# ML estimates for materials that may not exist

compound & space group & case & functional & ionization potential [eV] \\
\hline
Ca2PbO4 & Pbam & (100) surface, from the bulk band edges & ML-HSE06 & 6.60 \\
Au$_{2}$Se$_{3}$Si(100) & P2$_{1}$/c, no. 14 & from the bulk band edges & ML-HSE06 & 5.93 \\